Estimated by a model fitted to DFT

When Cl on P's site next to I on P's site in zinc-blende GaP (space group F-43m) is calculated with estimated DFT-HSE06 (remark: shallow levels aren't counted), the (3+/2+) charge transition level below the CBM is 1.5 eV.
We ran ML-DFT-HSE06 on the gallium–manganese complex (Ga_N–Mn_Al) in AlN (aluminium nitride) and found that its association energy (positive = bound) for Fermi energy at the conduction band edge is -0.65 eV.
When Mn migration by the interstitial mechanism in C (space group Fd-3m) (diamond-cubic, charge +2) is calculated with estimated DFT-r2SCAN, the migration barrier is 2.13 eV.
When Au migration by the interstitial mechanism in Ga2O3 (space group C2/m) (β-phase, charge +2) is calculated with ML-DFT-HSE06, the migration barrier is 0.72 eV.